Approximate values from a learned model

We ran ML-DFT-r2SCAN on ScPaN2 (space group R-3m) and found that its theoretical density is 9.5 g/cm3.

When orthorhombic Ni2MoO6 (space group Pbcn) is calculated with ML-r²SCAN+U, the Js is 0.085 T.

When orthorhombic La2Ag3Zn (space group Pmm2) is calculated with ML-DFT-r2SCAN, the imaginary part of the interband dielectric function at 3 eV is 5.63.

When Ca2ZnMoN4 (space group Pmmn) is calculated with ML-r²SCAN + SOC, the spin splitting of the valence band is 0.00 meV.

When triclinic BaAs2O2F8 (space group P-1) is calculated with ML-r²SCAN+rVV10, the constant-volume specific heat (Cv, 298 K) is 0.534 J g⁻¹ K⁻¹.

When rhombohedral YAlGe3 (space group R-3m) is calculated with ML-DFT-r2SCAN, the mean atomic volume is 22.1 A^3/atom.

We ran ML-r²SCAN+rVV10 on PtCoO2 (11−20) (delafossite structure) covered by CuAu (101) (remark: this method failed a lab check) and found that its work of adhesion (capped at twice the metal surface energy) is 2.07 J/m².

We ran ML-DFT-r2SCAN on Sc2Ni12N7 (space group P-6) and found that its 650 nm reflectance is 48.0 %.